Calculated results with some random noise added

Formula & Symmetry & System & Theory & Remark & Result \\
\hline
monoclinic HfO2 & P21/c & first-neighbour pair formed by a single Si atom replacing Hf and Ta occupying one Hf site & approximate HSE06 & - & energy released by the reaction Si_Hf(0) + Ta_Hf(+1) → Si_Hf–Ta_Hf(+1) 0.28 eV \\
AlAs & F-43m & vanadium migration by the interstitial mechanism, zinc-blende, charge +2, unpaired electrons: 3 & approximate HSE06 & - & migration barrier (in all three dimensions) 1.43 eV \\
Si-I & - & Bi-on-Si substitution and the Si vacancy side by side & approximate HSE06 & - & transition level for +1/0 relative to the VBM 0.16 eV \\
diamond & - & O substituting for C paired with Sn at a C site & approximate HSE06 & - & -1/-2 level relative to the VBM 4.15 eV \\
wurtzite GaN & - & Al on Ga's site next to Mg on Ga's site & approximate HSE06 & - & transition level above valence band (0/-1) -0.24 eV \\
4H-SiC & - & Mg_Si-V_Si complex & approximate HSE06 & Mg_Si–v_Si(-2) can rearrange into a lower defect; Mg_Si–v_Si(-3) can rearrange into a lower defect; Mg_Si–v_Si can rearrange into a lower defect & transition level for -2/-3 relative to the VBM 2.66 eV \\
corundum (Al2O3) & - & complex of silicon replacing an aluminum atom and the aluminum vacancy & approximate HSE06 & Si_Al–v_Al can rearrange into a lower defect; v_Al can rearrange into a lower defect & binding energy (positive if they attract) (between neutral defects) 6.78 eV \\
monoclinic ZrO2 & P21/c & substitutional Y on the Zr site immediately neighbouring substitutional Y on the Zr site & approximate HSE06 & the host may rearrange around Y_Zr–Y_Zr(+2); the host may rearrange around Y_Zr–Y_Zr(+1) & transition level above valence band (+2/+1) -0.1 eV \\